In place of calculations or measurements, all entries below give a machine-learned model's estimate of what the named method would yield. Some random noise has been added.

The entry for Ta on Si(110) with substitutional Zn at the interface (remark: an idealized interface) records the surrogate r2SCAN dopant segregation energy (positive if the dopant prefers the semiconductor interior to every interface site) as -2.0 eV.
Surrogate r2SCAN puts the relaxed separation work for the Rh(001)/BaWO₄(001) (scheelite structure) junction incorporating 1.00 ML of C (remark: not checked against measurements) at 0.1 J/m^2.
The predicted relaxed separation work for Ru(0001) on LiAlO₂(100) (γ-LiAlO2 structure) with Si at 4.2 atoms per nm² trapped beneath the film (remark: this method failed a lab check: a work of adhesion's change between two substrates), using surrogate r2SCAN+rVV10, is about 0.92 J/m^2.
Question: For a defect pair of nickel in an interstitial position and gold in an interstitial position in diamond cubic Si, what is the E_bind (neutral pair from neutral constituents, isolated defects minus complex) in surrogate HSE06? Answer: 1.0 eV.
Note on the Ni–vacancy complex (Niᵢ–V_Ge) in diamond-cubic Ge: binding energy (positive if they attract) (between neutral defects) with surrogate HSE06 is 3.0 eV.
We report the surrogate r2SCAN bulk-to-interface segregation energy for an interface between V₃Si and Si(110) containing P on a host lattice site (remark: an idealized interface) as about -1.0 eV.
Here the stepwise interstitial binding energy for the C interstitial held at a vacant site bordered by two Be in substitutional positions in diamond cubic Si (Fd-3m) (remark: all defects neutral) is given by surrogate HSE06 as about 4.7 eV.
The surrogate r2SCAN number for the relaxed separation energy per unit area of the NiAl(110)/VSi₂(11-21) (C40 structure) boundary decorated with an amount of Cl equivalent to 0.55 ML (remark: not checked against measurements) is 0.6 J/m^2.
In this work, the vacancy-dopant cluster binding energy (amount by which the neutral cluster lies below all its isolated neutral parts) for a complex of one vacancy and one Bi and three S on adjoining lattice sites in diamond cubic silicon at the surrogate HSE06 level is 9.96 eV.
Result for TaN-terminated Ta₂N(11-21) (ε-Fe2N structure) coated with Mo(110), with 9.8e14 H atoms per square centimetre at the boundary (remark: this method has passed no lab check, and failed one on pairs that react), surrogate r2SCAN+rVV10 level, film-substrate work of separation (including relaxation, with the impurity remaining on the surface where it is more stable): about 3.48 J/m^2.
Based on surrogate HSE06, the association energy (isolated defects minus complex) for neutral defects for a tungsten–molybdenum defect pair (W_Si–Mo_i) in diamond cubic elemental silicon is estimated at 2.0 eV.
Result for the Sc interstitial trapped by a cluster of two Mg substituted next to a vacancy in diamond cubic Si (Fd-3m), surrogate HSE06 level, attachment energy (one extra neutral interstitial joining a neutral cluster, positive if bound): 2.8 eV.
The pairing energy for neutral pair from neutral constituents (positive if bound) that surrogate HSE06 assigns to a phosphorus-for-hafnium substitution next to a tantalum interstitial defect ($\mathrm{P_{Hf}}$–$\mathrm{Ta_{i}}$) in HfO$_4$Zr (Pc, alloy in an ordered configuration) is 4.0 eV.
For a vacancy–Pd defect pair (V_O–Pd_i) in Cu2O (dicopper oxide) (No. 224), surrogate HSE06 gives the binding energy of the complex (neutral defects, positive means attraction) as about 1.6 eV.
The surrogate r2SCAN+rVV10 value of the relaxed adhesion energy (work per area to split the interface, minimized over which surface keeps the impurity) for Ru(0001) deposited over a sheet density of 9.8e14 B atoms per cm² on BaO-terminated BaSnO₃(001) (cubic perovskite structure) (remark: this method failed a lab check: a work of adhesion's change between two substrates) is about 2.18 J/m^2.
The surrogate r2SCAN prediction for the segregation energy (energy change on moving the dopant from inside the semiconductor to its most stable interface site) of the Ru_i defect at the Si(100) face beneath a layer of Zn (remark: an idealized interface) is about -2.17 eV.
